ML-r²SCAN predicts that Ba7Ga10 in R-3m, rhombohedral has a reflectance (650 nm) of 52.5 %.
ML-r²SCAN predicts that Sr2MgPdO6 in Fm-3m, cubic has a reflectance (650 nm) of 16.4 %.
ML-r²SCAN gives YbRh2B2C in Ama2, orthorhombic a reflectance (650 nm) of 53.1 %.
ML-r²SCAN gives Ti16V6Sb3N17 in Cm a reflectance (650 nm) of 56.8 %.
ML-r²SCAN predicts that BaCa2Ta8Nb4O18 in P4/mmm, tetragonal has a reflectance (650 nm) of 40.7 %.
ML-r²SCAN gives In3YZn4 in P4/mmm, tetragonal a reflectance (650 nm) of 67.6 %.
ML-r²SCAN gives YbZn4Cd in F-43m, cubic a reflectance (650 nm) of 73.1 %.
ML-r²SCAN predicts that Nb14MoRh in P4/mmm has a reflectance (650 nm) of 65.3 %.